At the ML-DFT (r2SCAN) level, a (0001) slab of sodium yttrium telluride NaYTe2 (space group R-3m) (from the bulk band edges) shows a conduction band minimum below the vacuum level of 1.62 eV. At the ML-DFT (r2SCAN) level, a (111) slab of strontium holmium ruthenium oxide Sr2HoRuO6 (space group Fm-3m) (from the bulk band edges) (remark: 4f levels left out) shows a conduction band minimum below the vacuum level of 2.08 eV. At the ML-r²SCAN+rVV10 level, a (20-1) slab of bismuth scandium gallium sulfide BiSc2GaS6 (space group P21/m) (from the bulk band edges) shows a conduction band minimum below the vacuum level of 4.12 eV. According to ML-DFT (r2SCAN), a (100) slab of Cu3(AsS4)2 (space group P-1) (from the bulk band edges) has a conduction band minimum below the vacuum level of 5.43 eV.